A machine-learned model estimated all of the following values to approximate the stated functional; they are not calculations or measurements. Some random noise has been added.

ML-predicted r2SCAN predicts the relaxed interfacial work of separation for PtCoO2(01-12) (delafossite structure) covered first with 11.6 H atoms per square nanometre and then with TiAl(101) (remark: not checked against measurements) to be 1.4 J/m2.
Based on ML-predicted r2SCAN, the best-site segregation energy for TiAl2 on Si(110) with an extra Zn atom between lattice sites at the interface (remark: an idealized interface) is estimated at about -2.48 eV.
Result for Na at a site normally held by Si as a nearest neighbour of Mo substituting for Si in 4H-SiC, ML-predicted HSE06 level, neutral-state binding energy: about 1.3 eV.
Our ML-predicted r2SCAN estimate of the impurity-modified work of separation for the NiAl(110)/rhombohedral oxyfluoride-type YOF(0001) stack with Cr at 1/4 monolayer coverage between the layers (remark: not checked against measurements) is about 0.7 J/m2.
For substitutional Nb on the La site in the first coordination shell of the Ga-on-La substitution in rhombohedral LaAlO3 (remark: all defects neutral), ML-predicted HSE06 gives the pair binding energy as about 1.06 eV.
Our ML-predicted r2SCAN estimate of the dopant segregation energy (best interface site relative to the semiconductor interior, negative if the interface is preferred) for the Pt3Sn/Ge(001) heterointerface hosting a single W interstitial (remark: an idealized interface) is -3.2 eV.
If ML-predicted r2SCAN is used for RhGe on Si(001) with the Na interstitial at the interface (remark: an idealized interface), the resulting bulk-to-interface transfer energy (dopant energy at the best interface site minus that in the semiconductor) is -2.65 eV.
We report the ML-predicted r2SCAN impurity-modified work of separation for a film of CuPd(110) on tetragonal zirconia-type HfO2(101) with Mg impurities at 1.3e15 cm⁻² at the interface (remark: not checked against measurements) as about 0.85 J/m2.
In the case of the H interstitial at the plane of contact between Mo and Si(001) (remark: an idealized interface), the solute segregation energy (energy with the dopant at its preferred interface site less that with it in the semiconductor) from ML-predicted r2SCAN is about -1.1 eV.
If ML-predicted HSE06 is used for the nearest-neighbour configuration of the S_i defect and the vanadium interstitial in ZnTe, the resulting defect-pair binding energy (all species neutral, positive for attraction) is about 2.77 eV.
According to ML-predicted HSE06, the incremental binding energy (separate cluster and interstitial minus the combined complex, all neutral) for the defect in Ge (Fd-3m) made by adding an interstitial C atom to a cluster of two Si substituted next to a vacancy equals 5.33 eV.
In the ML-predicted HSE06 description of the Sb_Si substitutional defect and vanadium occupying one Si site on neighbouring sites in Si, the pair stabilization energy (energy saved by combining two neutral defects into a neutral complex) is 1.19 eV.
Property: pair binding energy (neutral charge states, negative if unbound); system: zinc-blende AlAs with Co at an interstitial site sitting right next to Ba on the Al sublattice; ML-predicted HSE06 value: 2.00 eV.
As for the W interstitial immediately neighbouring one Hf atom in place of a host Si atom in silicon, the pair binding energy (energy of the isolated neutral defects minus that of the neutral pair) with ML-predicted HSE06 comes out at about 1.4 eV.
We consider the nearest-neighbour configuration of the Si_B substitutional defect and vanadium at an interstitial site in zinc-blende BAs, for which the ML-predicted HSE06 pair stabilization energy (energy saved by combining two neutral defects into a neutral complex) is 0.2 eV.
Our ML-predicted r2SCAN estimate of the relaxed film-substrate work of separation for the RuAl(110)/Hf-ended SrHfO3(101) (orthorhombic perovskite structure) stack with a sheet density of 1.3e15 N atoms per cm² between the layers (remark: not checked against measurements) is 0.4 J/m2.
Modelling Zr on the Si sublattice as a nearest neighbour of the Hf_Ge substitutional defect in SiGe, ordered as zinc blende (the real alloy is random) with ML-predicted HSE06, one finds that the neutral-state binding energy is 2.16 eV.
For an interface holding 3.5e14 atoms/cm² of S between TiN(001) and Al-ended 211 MAX-type V2AlC(0001) (remark: this method has passed no lab check, and failed one on pairs that react), we find the ML-predicted r2SCAN+rVV10 separation energy per unit area (after relaxation, impurity kept on the side that minimizes the energy) to be about 0.7 J/m².
